Learned estimates of DFT results for possibly hypothetical materials (not simulated directly).

When the PbGeO<sub>3</sub>–AgSbO<sub>3</sub> heterointerface on K<sub>0.5</sub>Ag<sub>0.5</sub>NbO<sub>3</sub>(001) is calculated with an ML model of a dielectric-dependent hybrid + SOC (remark: this method failed a lab check), the conduction band lineup (AgSbO<sub>3</sub> measured from PbGeO<sub>3</sub>) is -0.2 eV.